Estimates, from a fitted model

ML-estimated thermal conductivity [W/mK]:
Fe2InSi2BO10 | 4.80
Sc0.8Yb1.2Si2O7 | 4.39
DyCo3S6 | 2.76
CrSiPt3 | 11.2
SeS3 | 2.02
VIn2Se4 | 1.28
RuMgO3 (R-3c, no. 167) | 6.6
Br6N6 | 2.03
MgSb | 2.90
Hg3ZrTe2Cl6 | 0.409
magnesium germanium arsenide (MgGeAs2) | 8.4
Zr0.4Ti0.6CoSb | 13.0
ordered PdSe0.25S0.75 | 5.3
LiEuP (F-43m, no. 216) | 3.24
ZnAs1.8P0.2 | 2.68
Mg0.2Y0.8F2.36 (Fm-3m) | 3.52
Sn4CeP12 | 2.95
Ba2Zn2OF6 | 1.49
InGeO3 (R-3, no. 148) | 16.2
Sc8Te3O18 | 2.60
RuEuSb | 5.1
PrLiO2 | 2.38
Ag3NaSe2 | 0.356
Ca1.008Mg0.984Ti0.0002Mn0.0028Fe0.005C2O6 | 5.7
Bi2Zn2Zr | 2.11
Rh2P2Sm | 17.8
HfCu2As2 | 6.0
Ca0.7Sr0.3F2 | 4.05
Li0.9H0.1ErO2 | 3.36
Ag3VTe4 | 0.82
Cd2VSb2 | 1.87
NbCa3KF12 | 1.65